Estimates for ideal, clean interfaces

Sb(0001) bonded to orthorhombic perovskite-structured LaScO3(100) was studied in ML-estimated r2SCAN+rVV10 (remark: this method failed a lab check: a work of adhesion's change between two substrates), where its work of separation W_sep equals 0.44 J/m^2.
the P6_3/mmc Mg(0001)/R-3m MoB2(01-12) interface was studied in ML-estimated r2SCAN+rVV10, where its work of separation W_sep equals 2.67 J/m^2.
Na(110) on ZrO2(100) (polar orthorhombic hafnia structure) was studied in ML-estimated r2SCAN+rVV10 (remark: this method failed a lab check: a work of adhesion's change between two substrates), where its work of separation W_sep equals 0.92 J/m^2.
Pm-3m TmIn3(110) on Fd-3m ZnAl2O4(110) was studied in ML-estimated r2SCAN+rVV10 (remark: this method failed a lab check: work of separation), where its work of separation W_sep equals 1.72 J/m^2.
Within ML-estimated r2SCAN+rVV10, CuZn(110) on PbO(001) (litharge structure) (remark: this method failed a lab check: a work of adhesion's change between two substrates) is found to have a work of separation W_sep of 0.53 J/m^2.
the P6_3/mmc AuSn(10-10)/Pnma SrRuO3(010) interface was studied in ML-estimated r2SCAN+rVV10, where its work of separation W_sep equals 1.39 J/m^2.
Within ML-estimated r2SCAN+rVV10, Fm-3m CsH(110) on I-42d ZnGeAs2(110) is found to have a work of separation W_sep of 0.64 J/m^2.
Within ML-estimated r2SCAN+rVV10, the Pm-3m YMg(100)/F-43m CdSe(110) interface (remark: this method failed a lab check: work of separation) is found to have a work of separation W_sep of 2.49 J/m^2.
Within ML-estimated r2SCAN+rVV10, the Pnma SrHfO3(010)/P4/nmm NdOCl(001) interface is found to have a work of separation W_sep of 0.73 J/m^2.
Within ML-estimated r2SCAN+rVV10, La(111) on TaN-ended TaN(0001) (ε-TaN structure) (remark: this method has passed no lab check, and failed one on pairs that react) is found to have a work of separation W_sep of 3.45 J/m^2.
Within ML-estimated r2SCAN+rVV10, CuAu(101) on RhSi(110) (FeSi structure) (remark: this method has passed no lab check, and failed one on pairs that react) is found to have a work of separation W_sep of 2.61 J/m^2.
the P-3m1 MgO2H2(0001)/P-3m1 SnS2(0001) interface was studied in ML-estimated r2SCAN+rVV10, where its work of separation W_sep equals 0.27 J/m^2.
P6422 TaSi2(10-10) on Pm-3m TbMg(100) was studied in ML-estimated r2SCAN+rVV10, where its work of separation W_sep equals 3.23 J/m^2.
Pm-3m VTc(111) on P-6m2 TaN(10-10) was studied in ML-estimated r2SCAN+rVV10, where its work of separation W_sep equals 3.21 J/m^2.
Within ML-estimated r2SCAN+rVV10, the P2_13 RhSi(111)/I4/mmm Bi2O2Te(112) interface (remark: this method failed a lab check: work of separation) is found to have a work of separation W_sep of 1.68 J/m^2.
Within ML-estimated r2SCAN+rVV10, P4/mmm CoPt(001) on P63/mmc YCuO2(11-22) (remark: this method failed a lab check: work of separation) is found to have a work of separation W_sep of 1.65 J/m^2.